Mg3Zn2Te5 in I-4m2 by ML-r2SCAN+rVV10 → effective mass of electrons 0.183 m0